Surrogate-model predictions

Formula & Space group & Case & Method & Remark & Result \\
\hline
wurtzite GaN & P63mc & extra, interstitial Be atom beside Sn at a Ga site & surrogate HSE06 & - & binding energy of the +3 complex -1.06 eV \\
3C-SiC & - & nearest-neighbor pair of interstitial nitrogen and substitutional silver on the silicon sublattice & ML-predicted HSE06 & - & complex binding energy for total charge +1 1.46 eV \\
CdTe & F-43m & C in interstitial configuration with charge +2, zinc-blende & surrogate r2SCAN & - & migration barrier 0.76 eV \\
Si-I & - & vanadium substitutional next to a Sn substitutional & ML-predicted HSE06 & shallow levels aren't counted & transition level ε(0/-) measured from the VBM 1.13 eV \\
zinc-blende SiGe & F-43m & Cd on the Ge sublattice adjacent to substitutional Al on the Ge site, an ordered alloy & ML-HSE06 & - & pair binding energy (Al_Ge(-1) + Cd_Ge(0) + h⁺ → Al_Ge–Cd_Ge(0)) 0.33 eV \\
C & Fd-3m & +1 state of Ni_int, diamond-cubic & ML-estimated r2SCAN & - & migration barrier 0.43 eV \\
polar orthorhombic HfO2 & - & interstitial Fe atom [+3] & ML-estimated r2SCAN & - & migration barrier 2.95 eV \\
alpha-Al2O3 & - & K_Al-La_Al pair & ML-HSE06 & shallow levels aren't counted & energy of the +2/+1 transition below the conduction band bottom 7.69 eV \\
α-quartz SiO2 & - & nearest-neighbor pair of a N_O substitution and a Lu_Si substitution & ML-estimated HSE06 & - & neutral complex dissociation energy 1.59 eV \\
alpha-quartz GeO2 & P3121 & Sr on Ge's site next to Zn on Ge's site & ML-HSE06 & shallow levels aren't counted & transition level for 0/-1 relative to the VBM 2.64 eV \\
hexagonal La2O3 & - & complex of chlorine in place of one oxygen atom and a nitrogen atom occupying an oxygen site & estimated HSE06 & shallow levels aren't counted & +3/+2 charge-state transition energy above the VBM 1.91 eV \\
rhombohedral LaAlO3 & - & S interstitial [+2] & ML-predicted r2SCAN & - & kinetic barrier to long-range diffusion 1.73 eV \\
InP & F-43m & migration of interstitial I, zinc-blende, charge -1 & surrogate r2SCAN & - & migration energy 0.92 eV \\
beta-Ga2O3 & C2/m & interstitial Ni atom in the first coordination shell of an interstitial H atom & estimated HSE06 & - & binding energy evaluated at the conduction band's bottom 0.26 eV \\
wurtzite ZnO & - & substitutional Ge on the Zn sublattice next to interstitial Cr & ML-estimated HSE06 & shallow levels aren't counted & ε(+4/+3) measured down from the conduction band edge 1.82 eV \\
bulk hexagonal BN & - & P_B-S_N pair & ML-predicted HSE06 & - & complex binding energy for total charge +3 -2.15 eV \\
zinc-blende GaSb & F-43m & Ga occupying one Sb site in the first coordination shell of substitutional F on the Sb site & ML-estimated HSE06 & shallow levels aren't counted & transition level above valence band (0/-2) 0.6 eV \\
rutile TiO2 & - & N_O-Sn_Ti complex & ML-estimated HSE06 & shallow levels aren't counted & thermodynamic charge transition level (+4/-1) from the valence band 1.55 eV \\
monoclinic ZrO2 & P21/c & B_Zr-Ta_Zr pair & ML-predicted HSE06 & shallow levels aren't counted & CBM-referenced depth of ε(0/-1) 0.43 eV \\
Hf0.5Zr0.5O2 in hafnia's polar orthorhombic form, with Hf and Zr in alternate (001) planes & - & complex of Si at a Hf site and substitutional Zn on the Zr sublattice & estimated HSE06 & shallow levels aren't counted & -2/-4 transition level relative to the CBM (downward) 0.29 eV \\
zinc-blende GaAs & - & carbon at an arsenic site paired with a fluorine atom at an interstitial site & ML-estimated HSE06 & - & binding energy of the pair in charge state 0 0.81 eV \\
hafnon, HfSiO4 & - & In on Si's site next to Sc on Si's site & estimated HSE06 & - & binding energy of the complex formed via In_Si(+1) + Sc_Si(+1) → In_Si–Sc_Si(+2) 0.29 eV \\
rutile SnO2 & P42/mnm & nearest-neighbour pair of one C atom in place of a host O atom and a vacancy on the O sublattice & surrogate HSE06 & shallow levels aren't counted & transition level below conduction band (+1/0) 0.24 eV \\
zinc-blende ZnSe & - & 0 state of interstitial C & ML-predicted r2SCAN & - & activation energy for migration 1.01 eV \\
cubic Y2O3 & - & substitutional Na on the Y site directly beside Zr occupying one Y site & surrogate HSE06 & shallow levels aren't counted & thermodynamic 0/-1 level above the valence band 0.82 eV \\
wurtzite AlN & P63mc & Sn in place of one Al atom beside a Ga atom occupying an Al site & estimated HSE06 & - & pair binding energy at total charge +1 0 eV \\
orthorhombic Si2N2O & - & In on Si's site next to Mg on Si's site & ML-predicted HSE06 & - & pair binding energy (In_Si(0) + Mg_Si(+1) → In_Si–Mg_Si(+1)) 0.84 eV \\
GaP & F-43m & Hf migration by the interstitial mechanism, zinc-blende, charge +2 & ML-estimated HSE06 & - & migration energy 1.65 eV \\
ZnS & F-43m & 0 state of the Ge interstitial, zinc-blende & estimated HSE06 & - & kinetic barrier to long-range diffusion 0.82 eV \\
bixbyite In2O3 & Ia-3 & first-neighbour pair formed by an extra Na atom between lattice sites and a single F interstitial & estimated HSE06 & - & binding energy with the Fermi level at the conduction band's bottom 0.67 eV \\
2H-tungsten diselenide & P6$_{3}$/mmc, hexagonal & defect pair of the Cu interstitial and the vanadium interstitial & ML-predicted HSE06 & - & binding energy (positive if they attract) (Cu_i(+1) + vanadium_i(+2) → Cu_i–vanadium_i(+3)) -0.55 eV \\
TaC & - & Zr on the C site paired with a C vacancy, rock-salt & ML-predicted r2SCAN & - & activation energy for migration 4.04 eV \\